SrY<sub>2</sub>F<sub>8</sub> in C2/m, no. 12 by ML-r2SCAN meta-GGA -> m<sub>e</sub>* 1.11 m₀
LaPd<sub>5</sub>Se<sub>2</sub> in I4/mmm, no. 139 by ML-r2SCAN meta-GGA -> compression modulus 40.5 GPa